crystal; symmetry; theory; imaginary part of the interband dielectric function at 0.75 eV
Mg₆Zn₁₂Co₃Ag₂Ir; No. 38; ML-r²SCAN; 62
CrRuRhSi; No. 216; ML-r²SCAN; 23.9
InSn₂; No. 74; ML-r²SCAN; 80
Sr₂CoAl₃; No. 71; ML-r²SCAN; 29.8